At the ML-r²SCAN level, La2Zn5Ge in Cmcm shows a reflectance (λ = 633 nm) of 54.8 %.